Properties predicted by machine learning for possibly hypothetical materials.

compound  space group  functional  remark  result
ThN₂  Pa3̄  ML-r2SCAN meta-GGA  -  shear modulus 62 GPa
Y5O3  P63/mcm  ML-r2SCAN meta-GGA  without LO-TO splitting  highest zone-center phonon 416 cm-1
CuSc₂O₃(TeO₃)  P1̄  ML-r²SCAN+rVV10  -  shear modulus 47 GPa
Zr₄NiRu₃  Pmmm  ML-r2SCAN meta-GGA  -  formation energy -0.6 eV/atom